Rough figures, taken from calculations and perturbed at random.

As for Al0.1875Ga0.8125As/Ge on GaAs(110), the valence band offset E_v(Al₀.₁₈₇₅Ga₀.₈₁₂₅As) − E_v(Ge) with approximate HSE06 with spin–orbit coupling comes out at about -0.9 eV.
For the valence band offset E_v(In₀.₆₂₅Ga₀.₃₇₅As) − E_v(In₀.₆₂₅Al₀.₃₇₅As) for an InₓGa₁₋ₓAs (x = 0.625)/InₓAl₁₋ₓAs (x = 0.625) heterostructure (substrate: InP(001)), the approximate HSE06 with spin–orbit coupling value is about 0.4 eV.
The entry for a Cd₀.₈₇₅Mg₀.₁₂₅Se₀.₀₆₂₅Te₀.₉₃₇₅/CdTe heterostructure (substrate: CdTe(001)) records the approximate HSE06 with spin–orbit coupling valence band offset E_v(Cd₀.₈₇₅Mg₀.₁₂₅Se₀.₀₆₂₅Te₀.₉₃₇₅) − E_v(CdTe) as -0.20 eV.
Here the valence band offset E_v(In₀.₁₂₅Ga₀.₈₇₅As₀.₈₁₂₅Sb₀.₁₈₇₅) − E_v(In₀.₁₈₇₅Al₀.₃₁₂₅Ga₀.₅As) for In0.125Ga0.875As0.8125Sb0.1875/In0.1875Al0.3125Ga0.5As on GaAs(001) is given by approximate HSE06 with spin–orbit coupling as about 0.51 eV.
Question: For a Zn₀.₃₁₂₅Mg₀.₆₈₇₅S₀.₆₂₅Se₀.₃₇₅/GaAs₀.₂₅P₀.₆₂₅Sb₀.₁₂₅ heterostructure (substrate: Ge(110)), what is the valence band offset E_v(Zn₀.₃₁₂₅Mg₀.₆₈₇₅S₀.₆₂₅Se₀.₃₇₅) − E_v(GaAs₀.₂₅P₀.₆₂₅Sb₀.₁₂₅) in approximate HSE06 with spin–orbit coupling? Answer: about -1.92 eV.
Modelling a Mg₀.₃₇₅Cd₀.₁₂₅Zn₀.₅O/ZnO heterostructure (substrate: ZnO(101̄0)) (remark: this method failed a lab check: barrier for holes) with approximate HSE06 with spin–orbit coupling, one finds that the valence band offset E_v(Mg₀.₃₇₅Cd₀.₁₂₅Zn₀.₅O) − E_v(ZnO) is about -0.53 eV.
The approximate HSE06 with spin–orbit coupling number for the valence band offset E_v(Si₀.₇₈₁₂₅Ge₀.₁₅₆₂₅Sn₀.₀₆₂₅) − E_v(Ge) of a Si₀.₇₈₁₂₅Ge₀.₁₅₆₂₅Sn₀.₀₆₂₅/Ge heterostructure (substrate: Si₀.₅Ge₀.₅(001)) is -0.63 eV.
Within approximate HSE06 with spin–orbit coupling, the valence band offset E_v(Al₀.₇₅Ga₀.₂₅As₀.₈₇₅P₀.₁₂₅) − E_v(In₀.₅Al₀.₅P) for an Al₀.₇₅Ga₀.₂₅As₀.₈₇₅P₀.₁₂₅/InₓAl₁₋ₓP (x = 0.5) heterostructure (substrate: GaAs(001)) comes to 0.5 eV.
System: a KₓNa₁₋ₓNbO₃ (x = 0.5)/BaTiO₃ heterostructure (substrate: K₀.₅Na₀.₅NbO₃(001)); functional: approximate dielectric-dependent hybrid with spin–orbit coupling; valence band offset E_v(K₀.₅Na₀.₅NbO₃) − E_v(BaTiO₃): about -0.09 eV.
Approximate HSE06 with spin–orbit coupling puts the valence band offset E_v(In₀.₅₆₂₅Al₀.₄₃₇₅P) − E_v(In₀.₁₂₅Al₀.₅Ga₀.₃₇₅As) for an InₓAl₁₋ₓP (x = 0.5625)/In₀.₁₂₅Al₀.₅Ga₀.₃₇₅As heterostructure (substrate: AlAs₀.₆₈₇₅P₀.₃₁₂₅(001)) at -0.57 eV.
For a system consisting of an In₀.₁₈₇₅Al₀.₈₁₂₅As₀.₂₅Sb₀.₇₅/AlₓGa₁₋ₓSb (x = 0.9375) heterostructure (substrate: GaSb(110)), the approximate HSE06 with spin–orbit coupling valence band offset E_v(In₀.₁₈₇₅Al₀.₈₁₂₅As₀.₂₅Sb₀.₇₅) − E_v(Al₀.₉₃₇₅Ga₀.₀₆₂₅Sb) is about 0.08 eV.
Estimated valence band offset E_v(Hg₀.₃₇₅Mg₀.₆₂₅Se₀.₇₅Te₀.₂₅) − E_v(Hg₀.₃₇₅Cd₀.₆₂₅S₀.₆₂₅Te₀.₃₇₅) for a Hg₀.₃₇₅Mg₀.₆₂₅Se₀.₇₅Te₀.₂₅/Hg₀.₃₇₅Cd₀.₆₂₅S₀.₆₂₅Te₀.₃₇₅ heterostructure (substrate: CdS₀.₂₅Se₀.₇₅(001)) (approximate HSE06 with spin–orbit coupling): -0.18 eV.
With exchange and correlation described by approximate dielectric-dependent hybrid with spin–orbit coupling, the valence band offset E_v(La₀.₅Bi₀.₅ScO₃) − E_v(PbSnO₃) for a LaₓBi₁₋ₓScO₃ (x = 0.5)/PbSnO₃ heterostructure (substrate: La₀.₅Bi₀.₅ScO₃(001)) is 0.08 eV.
We consider a GaAs₁₋ₓPₓ (x = 0.9375)/InₓAl₁₋ₓP (x = 0.4375) heterostructure (substrate: GaAs₀.₀₆₂₅P₀.₉₃₇₅(001)), for which the approximate HSE06 with spin–orbit coupling valence band offset E_v(GaAs₀.₀₆₂₅P₀.₉₃₇₅) − E_v(In₀.₄₃₇₅Al₀.₅₆₂₅P) is about 0.19 eV.
For the valence band offset E_v(In₀.₈₁₂₅Ga₀.₁₈₇₅As) − E_v(In₀.₉₃₇₅Ga₀.₀₆₂₅As₀.₃₁₂₅P₀.₆₈₇₅) of an InₓGa₁₋ₓAs (x = 0.8125)/In₀.₉₃₇₅Ga₀.₀₆₂₅As₀.₃₁₂₅P₀.₆₈₇₅ heterostructure (substrate: InP(001)), approximate HSE06 with spin–orbit coupling yields about 0.2 eV.
